Formula, Space group, Method, Resistivity times mean free path [×10⁻¹⁶ Ω m²]
Au8Pd2Bi, "P-1, triclinic", ML-r²SCAN, 15.8
PtCuGa, "F-43m, cubic", ML-r²SCAN, 8.3
BaSrNiGa, R3m, ML-r²SCAN, 20.8
W6CuIr5, Cmmm, ML-r²SCAN, 10.4
Sc2Ti4In3C3, "C2/c, monoclinic", ML-r²SCAN, 23.7
SrRhV2, "Pmmn, orthorhombic", ML-r²SCAN, 30.8
YZrB4, "P6/mmm, hexagonal", ML-r²SCAN, 13.0
ScNbSi2As2, P4mm, ML-r²SCAN, 18.9
La2Os3PtAu4, "P-4m2, tetragonal", ML-r²SCAN, 19.8
Cs3CaFe8P13N, "I4mm, tetragonal", ML-r²SCAN, 63.5
TiNb12, I4/mmm, ML-r²SCAN, 7.1
CeZn11, "I41/amd, tetragonal", ML-r²SCAN, 25.7
Ba3Ga14Cu16Ag2, I4/m, ML-r²SCAN, 19.8
Ti4Ta2Si3C3, C2/c, ML-r²SCAN, 14.3
Mg3Ir5, "Cmmm, orthorhombic", ML-r²SCAN, 11.0
MgNb4Ni5, "P4/mmm, tetragonal", ML-r²SCAN, 9.1
Zr2ZnAl3, Cm, ML-r²SCAN, 21.2
Ta4PdN2, "Cmcm, orthorhombic", ML-r²SCAN, 17.4
Y2Fe2Al2C, I-4, ML-r²SCAN, 37.3
Mg14ZnAl, "P-6m2, hexagonal", ML-r²SCAN, 13.6
SAuP2, "Cmcm, orthorhombic", ML-r2SCAN+rVV10, 26.7
V3Zn4InPd3Au2, "Cm, monoclinic", ML-r²SCAN, 23.9
Sr6Mg2Al3Ir2, I-4m2, ML-r²SCAN, 36.9
Ce2Ir2Al, "F-43m, cubic", ML-r²SCAN, 29.2
Pt5GeSb, "P4/mmm, tetragonal", ML-r²SCAN, 16.5
Ba4Mg3N8, "I-42m, tetragonal", ML-r2SCAN+rVV10, 48.1
As2Au3Sn2, "R-3m, rhombohedral", ML-r²SCAN, 17.3
Nb6MoCr, "I4/mmm, tetragonal", ML-r²SCAN, 7.2
Ca2Zn2Si3Ni7GePt4, P-4m2, ML-r²SCAN, 15.8
Y3Ti2IrAl3, "Amm2, orthorhombic", ML-r²SCAN, 28.7
CaLaNiF, "Amm2, orthorhombic", ML-r²SCAN, 25.4
Ca4La6Mg2CoPt2, "P1, triclinic", ML-r²SCAN, 33.5